Surrogate-model predictions

According to ML-HSE06, the first-neighbour pair formed by a single P atom replacing Hf and interstitial H in HfO2 (Pca21) (remark: shallow levels aren't counted) has a thermodynamic charge transition level (+2/0) from the valence band of 3.41 eV. According to ML-predicted HSE06, C substituting for O immediately neighbouring one Cu atom in place of a host Ga atom in β-Ga2O3 (remark: shallow levels aren't counted) has a transition level above valence band (+1/0) of 3.12 eV. According to ML-estimated HSE06, In at a site normally held by Zr as a nearest neighbour of substitutional Li on the Zr site in monoclinic ZrO2 (remark: shallow levels aren't counted) has a -2/-4 charge-state transition energy above the VBM of 2.06 eV. At the ML-HSE06 level, a complex of Mn at an interstitial site and a single O interstitial at nearest-neighbour separation in c-Si (remark: shallow levels aren't counted) shows a transition level for +2/+1 relative to the VBM of 0.2 eV.